| crystal | space group | case | method | remark | result |
|---|---|---|---|---|---|
| Ga$_{2}$PtSiS$_{6}$ | No. 2 | Si-site vacancy, growth conditions most conducive to defect formation | ML-r²SCAN with HSE06 band edges | further charges may be stable | formation energy with Fermi level in mid gap 2.49 eV |
| Sr4RhTaO8 | Cmmm | La on Sr's site, in the growth that favours it most | ML-r²SCAN with HSE06 band edges | further charges may be stable | formation energy with Fermi level in mid gap 0.65 eV |
| SnSiO$_{4}$ | No. 109 | Ge-on-Si substitution, growth conditions most conducive to defect formation | ML-r²SCAN with HSE06 band edges | further charges may be stable | formation energy with Fermi level in mid gap -0.18 eV |
| Ti3SnO8 | P2 | Ti on O's site | an ML model of the study of a defect (r²SCAN, against HSE06's band edges) | further charges may be stable | defect's formation energy in mid-gap, under the growth that favours it 0.63 eV |